At the ML-r²SCAN+rVV10 level, Pb2SnBr8 [C2/m] shows a valence-band density-of-states effective mass of 3.58 mₑ.